Output of a DFT surrogate for real and hypothetical materials (not first-principles results):

ScInAu (space group Pmmm) by ML-r2SCAN+rVV10 => modulus of elasticity in shear 45 GPa
K2Ca2SnTe4 (space group P1) by ML-r2SCAN+rVV10 => modulus of elasticity in shear 13 GPa
hexagonal TiReGe (space group P-62m) by ML-r2SCAN => modulus of elasticity in shear 122 GPa
tetragonal CaPt2AuB (space group I4mm) by ML-r2SCAN => modulus of elasticity in shear 53 GPa
orthorhombic Ni5Hg8Bi8Pt5 (space group Imm2) by ML-r2SCAN => modulus of elasticity in shear 22 GPa
tetragonal Ta3Ru5B2 (space group P4/mbm) by ML-r2SCAN => modulus of elasticity in shear 166 GPa
orthorhombic Ca2V3 (space group Cmce) by ML-r2SCAN => modulus of elasticity in shear 20 GPa
monoclinic Sn2O(PO4) (space group C2/c) by ML-r2SCAN+U => modulus of elasticity in shear 28 GPa
Li2IrO3 (space group C2/m) by ML-r2SCAN => modulus of elasticity in shear 58 GPa
tetragonal Al3BiPdAu10 (space group P4/mmm) by ML-r2SCAN => modulus of elasticity in shear 23 GPa
monoclinic La5URu6 (space group C2/m) by ML-r2SCAN+rVV10 => modulus of elasticity in shear 26 GPa
hexagonal BaThCd4 (space group P6/mmm) by ML-r2SCAN => modulus of elasticity in shear 20 GPa
monoclinic SrCu2F6 (space group C2/m) by ML-r2SCAN+rVV10 => modulus of elasticity in shear 20 GPa
orthorhombic Cd3Te2S (space group Cmc21) by ML-r2SCAN => modulus of elasticity in shear 15 GPa
monoclinic Ga4Re2SnPdO16 (space group C2/m) by ML-r2SCAN => modulus of elasticity in shear 87 GPa
orthorhombic Sc6Mg5Zn (space group Cmmm) by ML-r2SCAN => modulus of elasticity in shear 31 GPa
tetragonal La3CoAl5 (space group I4/mcm) by ML-r2SCAN => modulus of elasticity in shear 38 GPa
trigonal Rb3SrNp2O9 (space group P-3m1) by ML-r2SCAN => modulus of elasticity in shear 44 GPa
orthorhombic Ti2FeB3 (space group Cmcm) by ML-r2SCAN => modulus of elasticity in shear 201 GPa
hexagonal CuHf2O5 (space group P-6m2) by ML-r2SCAN => modulus of elasticity in shear 54 GPa
Sr3Sc2HfO8 (space group P4/mmm) by ML-r2SCAN => modulus of elasticity in shear 72 GPa
rhombohedral FrZrTe2 (space group R-3m) by ML-r2SCAN => modulus of elasticity in shear 19 GPa
monoclinic Sc4RhAs2C (space group P2/m) by ML-r2SCAN+rVV10 => modulus of elasticity in shear 55 GPa
triclinic P6H11Zn2Cl5N2O3 (space group P-1) by ML-r2SCAN+rVV10 => modulus of elasticity in shear 6 GPa